Estimated by a model fitted to DFT

compound; method; remark; work of separation W_sep [J m⁻²]
P4/mmm FePt(100) on C2/c CaAl4O7(100); ML-estimated r²SCAN+rVV10; this method failed a lab check: work of separation; 1.2
orthorhombic Pd7Se4(010) with a monoclinic Pd7Se2(10-1) overlayer; ML-estimated r²SCAN+rVV10; -; 2.3
CuZn(110) in contact with Si-terminated Mo5Si3(110) (W5Si3 structure); ML-estimated r²SCAN+rVV10; this method has passed no lab check, and failed one on pairs that react; 2.6
rhombohedral Ga2O3(01-12) with an anosovite-type Ta3N5(110) overlayer; ML-estimated r²SCAN+rVV10; -; 1.7
Fm-3m TaN(100) on P63/mmc Sr(0001); ML-estimated r²SCAN+rVV10; -; 1.2
Bi(0001) on WSi-ended W5Si3(110) (W5Si3 structure); ML-estimated r²SCAN+rVV10; this method has passed no lab check, and failed one on pairs that react; 2.1
Pm-3m Ti3AlC(111) on Fm-3m Pd(111); ML-estimated r²SCAN+rVV10; -; 5.4
orthorhombic Ba3P4(010) with a hexagonal Ta4AlC3(0001) overlayer; ML-estimated r²SCAN+rVV10; this method failed a lab check: work of separation; 2.1
D88 Ti5Si3(10-10) with a hexagonal NbN(10-10) overlayer; ML-estimated r²SCAN+rVV10; -; 4.1
CrB-type TaB(010) with a hexagonal Ru(0001) overlayer; ML-estimated r²SCAN+rVV10; -; 6
Ti(0001) in contact with Mg-terminated MgB2(0001) (aluminium diboride structure); ML-estimated r²SCAN+rVV10; this method has passed no lab check, and failed one on pairs that react; 2.7
P63/mmc GaSe(0001) on Fm-3m SrCl2(111); ML-estimated r²SCAN+rVV10; -; 0.2
tetragonal NbTe4(110) with a D8m V5Si3(100) overlayer; ML-estimated r²SCAN+rVV10; -; 3
cubic Nb3Ge(111) with a cubic LaH2(111) overlayer; ML-estimated r²SCAN+rVV10; -; 2.5
B1 LiF(100) with a L21 Co2FeSi(111) overlayer; ML-estimated r²SCAN+rVV10; this method failed a lab check: work of separation; 0.5
rhombohedral KLaTe2(10-14) with an orthorhombic CaAg(010) overlayer; ML-estimated r²SCAN+rVV10; this method failed a lab check: work of separation; 0.7
Fm-3m Mg2Ge(111) on 4H SiC(10-10); ML-estimated r²SCAN+rVV10; -; 1.7
cubic ScPt(110) with a hexagonal Co(10-11) overlayer; ML-estimated r²SCAN+rVV10; -; 3.3
Pm-3n W(111) on Fd-3m YNi2(100); ML-estimated r²SCAN+rVV10; -; 4.4
Pnma FeB(110) on Ama2 Sr2GeSe4(010); ML-estimated r²SCAN+rVV10; this method failed a lab check: work of separation; 1.1
zircon-type YVO4(110) with a face-centered cubic Ni(110) overlayer; ML-estimated r²SCAN+rVV10; this method failed a lab check: work of separation; 1.4
tetragonal CuGaSe2(110) with a tetragonal Ga2Te5(101) overlayer; ML-estimated r²SCAN+rVV10; -; 0.7
tetragonal W2B(211) with a TaN(10-11) (P-6m2) overlayer; ML-estimated r²SCAN+rVV10; -; 5.1
trigonal GaAsO4(0001) with a rhombohedral As(0001) overlayer; ML-estimated r²SCAN+rVV10; this method failed a lab check: work of separation; 0.5
Au(111) in contact with Al-terminated LiAlO2(101) (γ-LiAlO2 structure); ML-estimated r²SCAN+rVV10; this method failed a lab check: a work of adhesion's change between two substrates; 0.8
Fm-3m HgF2(110) on P42/mnm ZnF2(100); ML-estimated r²SCAN+rVV10; -; 0.6
orthorhombic InS(010) with a fcc Cu(111) overlayer; ML-estimated r²SCAN+rVV10; this method failed a lab check: work of separation; 1.7
orthorhombic Mo2C(101) with a CdI2-type PdTe2(0001) overlayer; ML-estimated r²SCAN+rVV10; -; 2.6
α-Li3N(11-20) with a monoclinic AlNbO4(001) overlayer; ML-estimated r²SCAN+rVV10; -; 2
tetragonal MoO2(101) with a L12 ThRh3(111) overlayer; ML-estimated r²SCAN+rVV10; -; 2.8
CsCl-type YbPd(111) with a tetragonal TiAl(101) overlayer; ML-estimated r²SCAN+rVV10; -; 3.1
tetragonal Y2BiO2(101) with a hexagonal Pd2Ge(11-21) overlayer; ML-estimated r²SCAN+rVV10; -; 1.4